Estimates for ideal, clean interfaces

tetragonal praseodymium oxytelluride (103) covered by rhombohedral KLaTe2 (0001) / ML-estimated r2SCAN+rVV10 / interfacial work of separation: 0.31 J m-2
α-GaF3 (10-14) covered by hexagonal Zr5Ge3 (10-10) / ML-estimated r2SCAN+rVV10 (remark: this method failed a lab check: work of separation) / interfacial work of separation: 2.76 J m-2
P63/mmc Mg(10-10) on P21/m ZrSe3(001) / ML-estimated r2SCAN+rVV10 (remark: this method failed a lab check: work of separation) / interfacial work of separation: 0.98 J m-2
indium monoselenide (0001) (P-6m2) covered by trigonal magnesium antimonide (10-11) / ML-estimated r2SCAN+rVV10 / interfacial work of separation: 0.29 J m-2
tetragonal tungsten monoboride (001) covered by body-centered cubic vanadium (100) / ML-estimated r2SCAN+rVV10 / interfacial work of separation: 4.99 J m-2
face-centered cubic gold (111) covered by hexagonal vanadium diboride (10-11) / ML-estimated r2SCAN+rVV10 / interfacial work of separation: 2.25 J m-2
hexagonal vanadium aluminum carbide (0001) covered by NiAs-type rhodium monotelluride (10-10) / ML-estimated r2SCAN+rVV10 / interfacial work of separation: 3.62 J m-2
tetragonal Ga2AsP (100) [zincblende (110)] covered by tetragonal zinc silicon arsenide (110) / ML-estimated r2SCAN+rVV10 / interfacial work of separation: 1.9 J m-2
zirconium silicate (101)/rhenium (0001) interface / ML-estimated r2SCAN+rVV10 (remark: this method failed a lab check: a work of adhesion's change between two substrates) / interfacial work of separation: 1.26 J m-2
P63/mmc Ti(10-11) on Fm-3m Pd(111) / ML-estimated r2SCAN+rVV10 / interfacial work of separation: 5.6 J m-2
orthorhombic copper diselenide (101) covered by cubic ScPd3 (100) / ML-estimated r2SCAN+rVV10 / interfacial work of separation: 2.81 J m-2
orthorhombic lanthanum lutetium oxide (100) covered by face-centered cubic platinum (100) / ML-estimated r2SCAN+rVV10 (remark: this method failed a lab check: work of separation) / interfacial work of separation: 1.91 J m-2
cubic scandium monoselenide (100) covered by hexagonal hafnium diboride (11-20) / ML-estimated r2SCAN+rVV10 / interfacial work of separation: 2.35 J m-2
Pm-3m TiRu(111) on P63/mmc Ti2AlN(0001) / ML-estimated r2SCAN+rVV10 / interfacial work of separation: 4.78 J m-2
B-ended vanadium diboride (0001)/vanadium (110) interface / ML-estimated r2SCAN+rVV10 (remark: this method has passed no lab check, and failed one on pairs that react) / interfacial work of separation: 6.68 J m-2
rhombohedral magnesium titanate (01-12) covered by pyroxene-type BiGaO3 (001) / ML-estimated r2SCAN+rVV10 / interfacial work of separation: 1.62 J m-2
tetragonal barium trisulfide (001) covered by rhombohedral RbHoS2 (0001) / ML-estimated r2SCAN+rVV10 / interfacial work of separation: 0.3 J m-2
trigonal GST (0001) covered by titanium disilicide (010) (Fddd) / ML-estimated r2SCAN+rVV10 (remark: this method failed a lab check: work of separation) / interfacial work of separation: 1.12 J m-2
orthorhombic scandium monosilicide (010) covered by orthorhombic Ru2Si (100) / ML-estimated r2SCAN+rVV10 / interfacial work of separation: 4.53 J m-2
cubic boron arsenide (110) covered by tetragonal tin (110) / ML-estimated r2SCAN+rVV10 (remark: this method failed a lab check: work of separation) / interfacial work of separation: 1.18 J m-2
P63/mmc Ti(0001) on P-3c1 Mg4Ta2O9(0001) / ML-estimated r2SCAN+rVV10 (remark: this method failed a lab check: work of separation) / interfacial work of separation: 2.26 J m-2
trigonal silver subfluoride (10-10) covered by hexagonal tantalum diboride (10-11) / ML-estimated r2SCAN+rVV10 / interfacial work of separation: 1.94 J m-2
rhombohedral MgPSe3 (0001) covered by hexagonal molybdenum mononitride (11-20) / ML-estimated r2SCAN+rVV10 (remark: this method failed a lab check: work of separation) / interfacial work of separation: 1.28 J m-2
Sr-ended strontium molybdate(IV) (001)/hafnium (0001) interface / ML-estimated r2SCAN+rVV10 (remark: this method has passed no lab check, and failed one on pairs that react) / interfacial work of separation: 1.77 J m-2
orthorhombic niobium monoboride (001) covered by orthorhombic titanium monosilicide (001) / ML-estimated r2SCAN+rVV10 / interfacial work of separation: 3.59 J m-2
cubic SrMg (111) covered by fcc copper (100) / ML-estimated r2SCAN+rVV10 / interfacial work of separation: 2.11 J m-2
tetragonal CsAgO (101) covered by WC-type zirconium monotelluride (10-11) / ML-estimated r2SCAN+rVV10 (remark: this method failed a lab check: work of separation) / interfacial work of separation: 1.26 J m-2
CuAu(101) on HfSi(111) (FeB structure) / ML-estimated r2SCAN+rVV10 (remark: this method has passed no lab check, and failed one on pairs that react) / interfacial work of separation: 2.6 J m-2
hexagonal close-packed lutetium (0001) covered by cubic dititanium carbide (100) / ML-estimated r2SCAN+rVV10 / interfacial work of separation: 2.97 J m-2
β-TeO3 (01-12) covered by face-centered cubic gold (110) / ML-estimated r2SCAN+rVV10 (remark: this method failed a lab check: work of separation) / interfacial work of separation: 1.77 J m-2
tetragonal tin (100) covered by cubic ZrIr3 (111) / ML-estimated r2SCAN+rVV10 / interfacial work of separation: 3.1 J m-2
P-6m2 MoP(0001) on P63/mmc SrAgP(0001) / ML-estimated r2SCAN+rVV10 (remark: this method failed a lab check: work of separation) / interfacial work of separation: 3.09 J m-2